Machine-learning estimates, not calculations

cubic Ir3Ge7(100)/cubic TbHg(100) interface by ML-estimated r2SCAN+rVV10 → work of separation 3.3 J/m²
TiSi2(010) [Fddd]/chalcopyrite CuBS2(103) interface by ML-estimated r2SCAN+rVV10 (remark: this method failed a lab check: work of separation) → work of separation 1.59 J/m²
F-43m NiMnSb(100) on Pnma Cr3C2(101) by ML-estimated r2SCAN+rVV10 → work of separation 3.63 J/m²
hexagonal Co(0001)/pyrite-type RuTe2(110) interface by ML-estimated r2SCAN+rVV10 (remark: this method failed a lab check: work of separation) → work of separation 2.06 J/m²
cubic ZrRu(100)/tetragonal NbP(001) interface by ML-estimated r2SCAN+rVV10 → work of separation 5.7 J/m²
orthorhombic CaTiO3(010)/cubic Cu3VS4(100) interface by ML-estimated r2SCAN+rVV10 → work of separation 1.09 J/m²
C15 YRh2(100)/rhombohedral CaGa2As2(10-14) interface by ML-estimated r2SCAN+rVV10 (remark: this method failed a lab check: work of separation) → work of separation 2.22 J/m²
B20 PdGa(100)/tetragonal Ag2BaGeS4(001) interface by ML-estimated r2SCAN+rVV10 (remark: this method failed a lab check: work of separation) → work of separation 0.99 J/m²
Fm-3m Co2FeAl(110) on P-4m2 AlGaAs2(112) [zincblende (110)] by ML-estimated r2SCAN+rVV10 (remark: this method failed a lab check: work of separation) → work of separation 2.27 J/m²
Im-3m Ta(110) on P41212 Ti5Si4(101) by ML-estimated r2SCAN+rVV10 → work of separation 4.22 J/m²
hexagonal Ti(0001)/tetragonal Ta5Si3(110) interface by ML-estimated r2SCAN+rVV10 → work of separation 5.09 J/m²
cubic NiMnSb(110)/orthorhombic Sc2Te3(001) interface by ML-estimated r2SCAN+rVV10 (remark: this method failed a lab check: work of separation) → work of separation 1.4 J/m²